# Neural-network predictions for real and hypothetical materials (not calculations)

Within ML-DFT-r2SCAN, Cu₂ZnBaSe₃S (space group P1) is found to have a heat of formation of -0.89 eV per atom. Within ML-DFT-r2SCAN, Fe₇InN₂ (space group Fm-3m) is found to have a predicted energy band gap of 0.00 eV. Al(001)/SrO-terminated cubic perovskite-type SrTiO₃(001) was studied in ML-r²SCAN+rVV10 (remark: this method failed a lab check), where its work of separation equals 1.00 J m-2. Within ML-DFT-HSE06, CuAu₃F₁₂ (space group P2₁) is found to have a predicted energy band gap of 2.44 eV. Li3CuGa2Al2Ge8Sn16 (space group P1) was studied in ML-DFT-r2SCAN, where its r2SCAN-calculated ε_inf equals 20.5. Within ML-DFT-r2SCAN, ZrNbIr(110) surface (space group Imma) is found to have a vacuum work function of 3.77 eV. Within ML-DFT-r2SCAN, ScV₂O₆ (space group P1) (at 300 kelvin) is found to have a lattice contribution to thermal conductivity in the isotopically pure limit of 4.3 W/m-K. K₈H₃Cl₄F (space group R-3m) was studied in ML-r²SCAN+rVV10, where its effective mass (holes) equals 17.1 m0.